AgMg2InSe4 (space group I-42m, no. 121), Ag_Mg | ML-hybrid DFT (HSE06) (remark: further charges may be stable) | charge-state transition level (0/-1) referenced to the VBM: 0.62 eV
mercury gallium selenide (HgGa2Se4) (space group P6322, no. 182), Ga_Se | ML-hybrid DFT (HSE06) (remark: further charges may be stable) | charge-state transition level (0/-1) referenced to the VBM: 1.44 eV